ML estimates for materials that may not exist (not first-principles results).

Within ML-r²SCAN, the neutral S vacancy (VS) in Ga4SiS4 (No. 205) (S-rich growth conditions) is found to have a formation enthalpy of 3.0 eV. The neutral Pd vacancy (VPd) in Bi4AuPd (No. 14) (Pd-rich growth conditions) was studied in ML-r²SCAN, where its formation enthalpy equals 1.3 eV. Within ML-r²SCAN, the neutral Sb vacancy (VSb) in Cu3SbS3 (No. 62) (Sb-rich growth conditions) is found to have a formation enthalpy of 1.3 eV. Within ML-r²SCAN+U, the neutral O vacancy (VO) in CuTbO4 (No. 98) (O-rich growth conditions) is found to have a formation enthalpy of 0.7 eV. The neutral Mn vacancy (VMn) in Mn33Ge2Si13 (No. 22) (Mn-rich growth conditions) was studied in ML-r²SCAN, where its formation enthalpy equals 0.3 eV. Within ML-r²SCAN, the neutral Sr vacancy (VSr) in Mn4Sr (No. 139) (Sr-rich growth conditions) is found to have a formation enthalpy of 2.5 eV. The neutral Dy vacancy (VDy) in DyNaS2 (No. 166) (Dy-rich growth conditions) was studied in ML-r²SCAN, where its formation enthalpy equals 10.0 eV. The neutral Zn vacancy (VZn) in Ga2ZnNi3 (No. 121) (Zn-rich growth conditions) was studied in ML-r²SCAN, where its formation enthalpy equals 1.1 eV. The neutral Sc vacancy (VSc) in Rb9ScAlGeH15Pt3 (No. 14) (Sc-rich growth conditions) was studied in ML-r²SCAN, where its formation enthalpy equals 4.2 eV. A neutral Cr vacancy in BaAg2CrS4 (I222) (Cr-rich) was studied in ML-r²SCAN+rVV10, where its formation enthalpy equals 3.6 eV. Within ML-r²SCAN, the neutral Ge vacancy (VGe) in Ir2Ho3Ge3 (No. 63) (Ge-rich growth conditions) is found to have a formation enthalpy of 2.6 eV. Within ML-r²SCAN, the neutral Cu vacancy (VCu) in Cu7CoGa16LaBa7 (No. 129) (Cu-rich growth conditions) is found to have a formation enthalpy of 0.5 eV.